Rough figures, taken from calculations and perturbed at random.

In approximate HSE06 hybrid DFT, the energy of the highest saddle point for an impurity jump associated with diffusion of the Al(Ge)-v(Ge) complex in rutile germanium(IV) oxide (q=-5) (remark: The guest and the vacancy have formal charges of one sign, so they may repel, and be kept together only by the definition) is 2.4 eV.
If you need the migration barrier Em in the [0 0 1] direction for vanadium interstitial migration in β-gallium sesquioxide (q=+3, unpaired electrons: 2) (remark: In r2SCAN a form with the displaced host atom further from the guest, or the host further rearranged, lies up to 0.2 eV below the lowest compact form), approximate HSE06 hybrid DFT gives 1.16 eV.
Approximate r2SCAN+rVV10 with HSE06 band edges conduction band step from the bottom layer to the top layer for WSe2 on PtSe2: about 0.92 eV.
For a system consisting of Ta migration by the vacancy mechanism in Rh (Fm-3m, fcc, on Rh's site, paired with a vacancy of Rh), the approximate r2SCAN meta-GGA E_f^vac is 1.71 eV.
The approximate HSE06 hybrid DFT result for the valence band step from Si to Si0.75Ge0.25 of the Si0.75Ge0.25/Si(001) interface (remark: the alloy is an ordered stand-in) is 0.0 eV.
For a missing O atom paired with a Mg-for-In substitution in c-diindium trioxide, the approximate HSE06 hybrid DFT association energy (energy released on pairing) for neutral defects is about 3.07 eV.
The value we adopt for the approximate HSE06 hybrid DFT (3-/5-) level's depth below the conduction band minimum of a missing Hf atom paired with a F-for-O substitution in hafnium(IV) oxide (#29) (remark: F_O–v_Hf(-5) may not be converged; F_O–v_Hf can rearrange into a lower defect) is -0.4 eV.
The table lists the approximate HSE06 hybrid DFT association energy (energy released on pairing) for neutral defects for O at an interstitial site paired with a Ga-for-Si substitution in zinc-blende Si0.5Ge0.5 (an ordered alloy) as about 0.02 eV.
Approximate r2SCAN meta-GGA upper limit of the migration energy for three-dimensional diffusion for Ca migration by the interstitial mechanism in SiC (P63mc, 4H, charge +2): about 3.2 eV.
The predicted Schottky barrier to the valence band for PtSb deposited on GaN(0001) (remark: this method failed its lab check), using approximate r2SCAN with HSE06 band edges, is 2.45 eV.
In this work, the E_seg (from bulk Si) for Sn in place of Ge or Si at the interface of Ge on Si(110) (1.59×10¹⁴ per cm²) at the approximate r2SCAN meta-GGA level is 0.00 eV.
The approximate r2SCAN meta-GGA value of the association energy (energy released on pairing) for Ti(Si)^{×} + O(i)^{•} ⇌ (Ti(Si)–O(i))^{•} for Ti on Si's site next to interstitial O in 4H-SiC (P63mc) is 0.98 eV.
System: an In-for-Ga substitution paired with a Ge-for-Ga substitution in wurtzite gallium mononitride (#186); functional: approximate HSE06 hybrid DFT; association energy (energy released on pairing) for EF at the VBM: about 0.07 eV.
If you need the activation energy for diffusion for diffusion of the Ag(Al)-v(Al) complex in fcc aluminium, approximate r2SCAN meta-GGA gives about 2.04 eV.
In this work, the association energy (energy released on pairing) for neutral defects for a Cl-for-C substitution paired with a B-for-Si substitution in 4H-carborundum at the approximate HSE06 hybrid DFT level is about 4.25 eV.
System: amorphous Al0.9Zn0.1O1.45 on a single-layer WS2 substrate (remark: a learned potential made the glass; this method failed its lab check); functional: approximate r2SCAN with hybrid band edges; conduction band step from the semiconductor to the insulator: 1.5 eV.
For reference, the approximate r2SCAN meta-GGA E_rel (lowest found at r = 4.13 Å, q = +2, zero at the nearest pair) for a F-for-O substitution paired with a F-for-O substitution in c-diindium trioxide is 0.0 eV.
